Crystal  Symmetry  Case  Method  Remark  Result
sulvanite-type copper vanadium selenide (100)/monoclinic lanthanum tantalate (100) interface  -  -  ML-r2SCAN+rVV10  this method failed a lab check  work of separation per unit area 0.85 J/m^2
CdBe2Se3  Cc  Al on Be's site  ML-DD-RSH-CAM  further charges may be stable  (+/0) charge transition level above the VBM 3.52 eV
Ba1 Ge1 K2 Te4  I4̄2m, #121  -  ML-HSE  -  electronic part of the relative permittivity (ε_el) 5.80
β-ZrNBr  -  Zr-site Nb  ML-DD-RSH-CAM  further charges may be stable  acceptor ionization energy (0/−) 2.75 eV